crystal, method, remark, result
amorphous Ge₅₉Te₄₁, ML-DFT-HSE06, a learned potential made the glass, estimated E_gap (excl. tail states) 1.26 eV
amorphous Si₀.₄₄Ta₀.₄₄Sr₀.₁₂O₁.₂₃₁N₀.₅₇₉, ML-DFT-HSE06, a learned potential made the glass, estimated band gap including tail states 3.48 eV
amorphous As31S54Te15, ML-r2SCAN+D3, a learned potential made the glass, estimated E_gap (excl. tail states) 1.62 eV
amorphous Ge₅₁Te₄₉, ML-r2SCAN+D3, a learned potential made the glass, estimated E_gap (excl. tail states) 1.01 eV
amorphous Sb12Si6Se82, ML-DFT-HSE06, a learned potential made the glass, estimated E_gap (excl. tail states) 1.89 eV
amorphous As₃₂Ga₄Te₆₄, ML-DFT-HSE06, a learned potential made the glass, estimated E_gap (excl. tail states) 1.29 eV
amorphous 73.7SiO₂–17La₂O₃–9.4TiO₂ (mol%), ML-DFT-r2SCAN, a learned potential made the glass, estimated band gap including tail states 3.67 eV
amorphous Ga₁₁Ge₁₀Se₇₉, ML-r2SCAN+D3, a learned potential made the glass, estimated E_gap (excl. tail states) 1.50 eV
amorphous Ge₈Te₉₂, ML-r2SCAN+D3, a learned potential made the glass, estimated E_gap (excl. tail states) 0.86 eV
amorphous As₂₅Sb₂₂Si₁₀S₄₀Te₃, ML-DFT-HSE06, a learned potential made the glass, estimated E_gap (excl. tail states) 2.05 eV
amorphous Al50As50 oxynitride with 40% N, ML-DFT-HSE06, a learned potential made the glass, estimated band gap including tail states 3.53 eV
amorphous Si68Y22Sc8Ti2 oxide, ML-DFT-r2SCAN, a learned potential made the glass, estimated band gap including tail states 4.10 eV